Surrogate-model predictions

diamond-cubic carbon, C-vacancy-assisted migration of C-site vanadium, charge state 0 by ML-predicted HSE06 -> migration barrier 6.86 eV
GaSb in F-43m, migration of interstitial F, zinc-blende, charge -1 by ML-predicted r2SCAN -> migration barrier 0.9 eV
ZnSe in F-43m, vacancy-mediated Nb diffusion, zinc-blende, on Zn's site, paired with a vacancy of Zn, charge -1 by surrogate HSE06 -> energy barrier for diffusion (excluding formation) 1.72 eV
ZnO in P63mc, Co in interstitial configuration in the 0 charge state, wurtzite by ML-estimated r2SCAN -> migration enthalpy 0.51 eV
SiC, 0 state of interstitial P, 4H by estimated HSE06 -> diffusion barrier 1.47 eV
HfZrO4 in Pc, interstitial P atoms [+3], ordered ferroelectric by ML-estimated r2SCAN -> migration enthalpy 1.55 eV
Y3Al5O12, Hf in interstitial configuration in the +2 charge state, garnet by surrogate r2SCAN -> rate-limiting migration barrier 1.44 eV
rhombohedral LaAlO3, +3 state of In interstitial by surrogate r2SCAN -> energy barrier for diffusion (excluding formation) 1.18 eV
rhombohedral LiTaO3, Co on interstitial sites with charge +2 by ML-HSE06 -> diffusion barrier 1.46 eV
WS2, Bi_i with charge +1, bulk 2H by ML-predicted HSE06 -> migration barrier 1.23 eV
zinc-blende ZnTe, Mo(i)(+3) by surrogate r2SCAN -> migration barrier 1.43 eV
CaF2, diffusing Cr interstitials in the +3 charge state, fluorite-type by surrogate HSE06 -> migration enthalpy 2.55 eV
ZrO2 in P42/nmc, +4 state of the interstitial Ti atom, tetragonal by ML-r2SCAN -> long-range migration barrier 2.15 eV
BAs, interstitial Si in the +2 charge state, zinc-blende by estimated r2SCAN -> hopping barrier for long-range diffusion 1.56 eV
SnO in P4/nmm, interstitial Mg diffusion, tetragonal, charge +2 by surrogate r2SCAN -> migration barrier 0.66 eV
Cu2O in Pn-3m, interstitial Au atoms carrying total charge +1, cuprite by surrogate HSE06 -> long-range migration barrier 0.53 eV